According to ML-HSE06, Bi2Ag6Ga3Sb9S24 in P1 has an estimated Eg^dir of 2.0 eV. At the ML-HSE06 level, LiPaZnFeF11 in P-1 shows an estimated Eg^dir of 5.0 eV. According to ML-HSE06, Be2Li2SiTe in R-3m has an estimated Eg^dir of 1.7 eV. According to ML-HSE06, As28H24N6NiO4S4 in P-1 has an estimated Eg^dir of 2.2 eV.